Surrogate-model predictions

Crystal	Space group	System	Method	Result
monoclinic zirconium dioxide	P21/c, no. 14	sodium dopant on a zirconium site complexed with a titanium dopant on a zirconium site	ML-HSE06 hybrid DFT	binding energy E_b (positive = bound) for (Na_Zr-Ti_Zr)′′′ from Na_Zr′′′ + Ti_Zr^× 0.44 eV
2H-WS2	P63/mmc	Y on W's site next to interstitial F	ML-predicted HSE06 hybrid DFT	binding energy E_b (positive = bound) for (Y_W-F_i)′′ from Y_W′ + F_i′ 0.17 eV